Surrogate-model predictions

cubic Li₂Se (111)/rhombohedral ZnGeO₃ (0001) stack
functional: estimated r2SCAN+rVV10
work of separation: 1.09 J/m²

tetragonal TeO₂ (101)/tetragonal AuBr (001) stack
functional: estimated r2SCAN+rVV10
work of separation: 0.2 J/m²

orthorhombic HfGe₂ (021)/cubic Fe₃Si (110) stack
functional: estimated r2SCAN+rVV10
work of separation: 2.84 J/m²

tetragonal TiAlN₂ (001) [rock salt (100)]/cubic ScPt (111) stack
functional: estimated r2SCAN+rVV10
work of separation: 2.18 J/m²

hexagonal TaB₂ (10-11)/orthorhombic Ca₃SiO (110) stack
functional: estimated r2SCAN+rVV10
remark: this method failed a lab check: work of separation
work of separation: 1.59 J/m²

hexagonal Be (0001)/rhombohedral RbSmO₂ (0001) stack
functional: estimated r2SCAN+rVV10
remark: this method failed a lab check: work of separation
work of separation: 0.46 J/m²

cubic Pb (111)/trigonal La₂O₃ (01-11) stack
functional: estimated r2SCAN+rVV10
remark: this method failed a lab check: work of separation
work of separation: 0.54 J/m²

cubic Co₂MnSi (110)/tetragonal FePt (001) stack
functional: estimated r2SCAN+rVV10
work of separation: 4.53 J/m²

orthorhombic Ir₂Si (100)/cubic Co₂MnGa (110) stack
functional: estimated r2SCAN+rVV10
work of separation: 4.13 J/m²

cubic Ti₃AlC (111)/trigonal Ba₅Nb₄O₁₅ (0001) stack
functional: estimated r2SCAN+rVV10
remark: this method failed a lab check: work of separation
work of separation: 2.07 J/m²

cubic YNi₂ (111)/cubic Pb (100) stack
functional: estimated r2SCAN+rVV10
work of separation: 2.26 J/m²

Ag (001) on MgWO₄ (−111)
functional: estimated r2SCAN+rVV10
remark: this method failed a lab check: a work of adhesion's change between two substrates
work of separation: 0.58 J/m²